Approximate values: calculated results with some random noise added.

Evaluating the VBO (BaTi2O5 − CaCd2P2) for C2 BaTi2O5(001) on P-3m1 CaCd2P2(10-11) with approximate r²SCAN+rVV10 with HSE06 band edges gives about -2.47 eV.
Our approximate DFT-r2SCAN estimate of the lowest energy found at a separation of 4.02 Å relative to the nearest-neighbor pair (charge state -1) for a C_O-Ta_Hf pair in baddeleyite-type HfO2 is about 0.92 eV.
For a N_Ge-F_i pair in Ge, the association energy ((N_Ge–F_i)⁰ formed from N_Ge⁺ + F_i⁻, isolated defects minus complex) at the approximate DFT-r2SCAN level of theory is 1.1 eV.
For the VBO (BiClTe − antimonene) for monolayer antimonene stacked on monolayer BiClTe (remark: this method failed a lab check: barrier for holes), the approximate r²SCAN+rVV10 with HSE06 band edges value is about -0.8 eV.
Question: For the Zr3GeO8 (001)/Bi12GeO20 (100) interface, what is the work of separation (WoS) in approximate r²SCAN+rVV10? Answer: 0.9 J m-2.
According to approximate DFT-HSE06, the association energy (neutral pair from neutral constituents, isolated defects minus complex) for a La_Sr-Na_Sr pair in tetragonal SrTiO3 (remark: sensitive to the host's soft mode; the perfect host can distort, which the reference lacks) equals about 3.03 eV.
When a substitutional Mg impurity (Ga or In site) at the In0.5Ga0.5As/InP(001) interface (1.43×10¹⁴ per cm²) is treated with approximate DFT-HSE06, the impurity segregation energy (interface minus bulk InP) is about -0.11 eV.
